Within ML-r2SCAN, monoclinic AlHfZnZr (C2) is found to have a width of the energy range where the principal components of Re ε differ in sign of 0.000 eV. Within ML-r2SCAN, tetragonal IrNb2Pt9 (P4/mmm) is found to have a width of the energy range where the principal components of Re ε differ in sign of 0.000 eV. tetragonal Cr14MoNi7Zn2Zr7 (P4/mmm) was studied in ML-r2SCAN, where its width of the energy range where the principal components of Re ε differ in sign equals 0.000 eV. AlGePt3S (P1) was studied in ML-r2SCAN, where its width of the energy range where the principal components of Re ε differ in sign equals 0.001 eV. orthorhombic Ag3Au3Cr8V2 (Immm) was studied in ML-r2SCAN, where its width of the energy range where the principal components of Re ε differ in sign equals 0.000 eV. Within ML-r2SCAN, hexagonal Au2CeMgPt2Ru2Sc2 (P-6m2) is found to have a width of the energy range where the principal components of Re ε differ in sign of 0.000 eV. rhombohedral HfMn3Mo6Nb6Ta4 (R3m) was studied in ML-r2SCAN, where its width of the energy range where the principal components of Re ε differ in sign equals 0.000 eV. trigonal Pd2Th3Ti (P-3m1) was studied in ML-r2SCAN, where its width of the energy range where the principal components of Re ε differ in sign equals 0.000 eV. tetragonal Ge2La2Mg (P4/mbm) was studied in ML-r2SCAN, where its width of the energy range where the principal components of Re ε differ in sign equals 0.000 eV. hexagonal BaMg6Sn4 (P-6m2) was studied in ML-r2SCAN, where its width of the energy range where the principal components of Re ε differ in sign equals 0.000 eV. orthorhombic Ga2NiPt2 (Pmmn) was studied in ML-r2SCAN, where its width of the energy range where the principal components of Re ε differ in sign equals 0.000 eV. Within ML-r2SCAN, CaMgPb (Pnma) is found to have a width of the energy range where the principal components of Re ε differ in sign of 0.000 eV.